The numbers that follow are not calculations or measurements: all are machine-learned estimates of what the specified method would give. Some random noise has been added.

Evaluating the pair dissociation energy (energy needed to split the neutral pair into isolated neutral defects) for a substitutional Fe atom and a single H atom replacing Si on neighbouring sites in Si with ML-estimated HSE06 gives about 2.1 eV.
With ML-estimated HSE06, the sequential binding energy (energy with which the preformed neutral cluster holds one further neutral interstitial) for H at an interstitial site bound to a vacant site bordered by one C in substitutional positions in Ge is 3.49 eV.
Property: binding energy; system: the 1NN complex of Bi at a site normally held by Ge with the Sc interstitial in SiGe, ordered as zinc blende (the real alloy is random) (remark: all defects neutral); ML-estimated HSE06 value: 0.53 eV.
At the ML-estimated HSE06 level, the pair dissociation energy (energy needed to split the neutral pair into isolated neutral defects) for a complex of a single Co interstitial and Te at a site normally held by Si at nearest-neighbour separation in Si (Fd-3m) is 0.6 eV.
Modelling a defect pair in SiGe (F-43m) with Se at a site normally held by Ge next to one Bi atom in place of a host Si atom with ML-estimated HSE06, one finds that the complex binding energy (sum of the two neutral formation energies minus that of the neutral pair) is about 1.08 eV.
This section concerns SiGe containing substitutional Sb on the Ge site and a single B atom replacing Ge as nearest neighbours, whose binding energy (separated minus paired, all defects neutral) in ML-estimated HSE06 is about 1.62 eV.
The total cluster binding energy for the dopant-decorated vacancy Te2S2V in Ge (remark: all defects neutral), according to ML-estimated HSE06, is 9.12 eV.
Our ML-estimated HSE06 estimate of the attachment energy (one extra neutral interstitial joining a neutral cluster, positive if bound) for the defect in germanium made by adding an extra S atom between lattice sites to a vacancy decorated with four C on adjacent substitutional sites is 3.0 eV.
The neutral-state binding energy for a complex of substitutional Co on the Ge site and a single Sn atom replacing Si at nearest-neighbour separation in SiGe, according to ML-estimated HSE06, is 0.2 eV.
Modelling a complex of the Br_Ge substitutional defect and Au on a host lattice site at nearest-neighbour separation in germanium with ML-estimated HSE06, one finds that the pair stabilization energy (energy saved by combining two neutral defects into a neutral complex) is 2.03 eV.
The binding energy (cost of moving the two defects far apart, all species neutral) for the Mg_Si substitutional defect next to one La atom in place of a host Si atom in SiGe, ordered as zinc blende (the real alloy is random), according to ML-estimated HSE06, is 1.22 eV.
In ML-estimated HSE06, the binding energy (drop in energy from two distant neutral defects to one neutral pair) associated with a single Ru atom replacing Si in the first coordination shell of Sn occupying one Si site in SiGe (F-43m) is about 0.3 eV.
In the case of SiGe, ordered as zinc blende (the real alloy is random) containing the V_Ge defect and substitutional Cu on the Si site as nearest neighbours (remark: all defects neutral), the pairwise binding energy from ML-estimated HSE06 is about 1.4 eV.
